| crystal | space group | method | result |
|---|---|---|---|
| AgZn<sub>2</sub>Sc<sub>2</sub>As<sub>3</sub>O<sub>13</sub> | No. 2 | ML-r²SCAN+rVV10 | estimated volume deformation potential of the minimum direct band gap -0.20 eV |
| GaAu<sub>2</sub>Ta<sub>8</sub> | No. 12 | ML-r2SCAN | universal anisotropy 0.84 |
| VSn<sub>2</sub>As<sub>6</sub>Pt | No. 35 | ML-r2SCAN | volume 21.6 Å³/atom |
| Ca10BeI7Br15 | Pm | ML-r²SCAN+rVV10 | energy separation to the next conduction band 0.08 eV |